ML estimates for possibly hypothetical materials (not calculations):

When hexagonal Ag3AsSb2Sr3 (#189) is calculated with ML-HSE06, the estimated band gap is 0.1 eV. When Li(110) on CaF2(110) (fluorite structure) is calculated with ML-r²SCAN+rVV10 with HSE06 band edges, the electron barrier is 1.9 eV.